Surrogate-model predictions for known or invented materials (not first-principles results)

| compound | symmetry | case | functional | result |
|---|---|---|---|---|
| monoclinic CsBeVS3 | Pc | temp. 300 K | ML-DFT-r2SCAN | monoisotopic lattice thermal conductivity 2.02 W/m-K |
| ScTi9N9 | P-1 | neutral N vacancy, N-rich | ML-DFT-r2SCAN | defect formation energy 3.36 eV |